{"compound": "amorphous Al53P31Au16 oxide", "method": "ML-r2SCAN+rVV10", "remark": "a learned potential made the glass", "density [g/cm³]": 3.7}
{"compound": "a-Ga0.14Ge0.28Sb0.1Te0.48", "method": "ML-r2SCAN+rVV10", "remark": "a learned potential made the glass", "density [g/cm³]": 5.5}
{"compound": "amorphous Sn52La40Cu8 oxide", "method": "ML-r2SCAN+rVV10", "remark": "a learned potential made the glass", "density [g/cm³]": 6.4}
{"compound": "a-Ge0.3Sb0.03Te0.67", "method": "ML-r2SCAN+rVV10", "remark": "a learned potential made the glass", "density [g/cm³]": 5.5}
{"compound": "amorphous Bi19S41Ni40", "method": "ML-r2SCAN+rVV10", "remark": "a learned potential made the glass", "density [g/cm³]": 6.6}
{"compound": "Fe0.86Si0.11B0.03 metallic glass", "method": "ML-r²SCAN", "remark": "a learned potential made the glass", "density [g/cm³]": 7.2}
{"compound": "a-La0.9B0.1O1.5", "method": "ML-r2SCAN+rVV10", "remark": "a learned potential made the glass", "density [g/cm³]": 6.1}
{"compound": "amorphous Si88Hf12 oxide", "method": "ML-r2SCAN+rVV10", "remark": "a learned potential made the glass", "density [g/cm³]": 2.9}
{"compound": "a-Zr0.57La0.22Nb0.21O1.995", "method": "ML-r2SCAN+rVV10", "remark": "a learned potential made the glass", "density [g/cm³]": 5.5}
{"compound": "amorphous Si42S36Sn22 oxide", "method": "ML-r2SCAN+rVV10", "remark": "a learned potential made the glass", "density [g/cm³]": 3.3}
{"compound": "a-TiBSiOxNy (Ti:B:Si = 59:21:20, O:N = 64:36)", "method": "ML-r2SCAN+rVV10", "remark": "a learned potential made the glass", "density [g/cm³]": 3.4}
{"compound": "amorphous Si95Hf5 oxide", "method": "ML-r2SCAN+rVV10", "remark": "a learned potential made the glass", "density [g/cm³]": 2.5}
{"compound": "amorphous Sb34Si14S52", "method": "ML-r2SCAN+rVV10", "remark": "a learned potential made the glass", "density [g/cm³]": 3.6}
{"compound": "a-Ge0.18Sb0.09Te0.13Se0.6", "method": "ML-r2SCAN+rVV10", "remark": "a learned potential made the glass", "density [g/cm³]": 4.6}
{"compound": "amorphous B65La21Al14 oxide", "method": "ML-r2SCAN+rVV10", "remark": "a learned potential made the glass", "density [g/cm³]": 3.5}
{"compound": "a-Si0.4Li0.37Y0.23O1.33", "method": "ML-r2SCAN+rVV10", "remark": "a learned potential made the glass", "density [g/cm³]": 3.2}
{"compound": "a-La0.79Si0.17In0.04O1.585", "method": "ML-r2SCAN+rVV10", "remark": "a learned potential made the glass", "density [g/cm³]": 5.8}
{"compound": "amorphous Li43Hf35Ta22 oxide", "method": "ML-r2SCAN+rVV10", "remark": "a learned potential made the glass", "density [g/cm³]": 7.2}
{"compound": "a-Si0.86Y0.1B0.04O1.93", "method": "ML-r2SCAN+rVV10", "remark": "a learned potential made the glass", "density [g/cm³]": 2.5}
{"compound": "amorphous Nb38Hf32Ir30 oxide", "method": "ML-r2SCAN+rVV10", "remark": "a learned potential made the glass", "density [g/cm³]": 7.0}
{"compound": "a-Ta0.35Ba0.35Ti0.17Nb0.13O1.89", "method": "ML-r2SCAN+rVV10", "remark": "a learned potential made the glass", "density [g/cm³]": 5.9}
{"compound": "a-Zn0.46Sb0.1Te0.22Se0.22", "method": "ML-r2SCAN+rVV10", "remark": "a learned potential made the glass", "density [g/cm³]": 5.4}
{"compound": "a-Sr–N (40 at.% Sr and 60 at.% N)", "method": "ML-r²SCAN", "remark": "a learned potential made the glass", "density [g/cm³]": 4.2}
{"compound": "amorphous N51Al49 oxide", "method": "ML-r2SCAN+rVV10", "remark": "a learned potential made the glass", "density [g/cm³]": 3.2}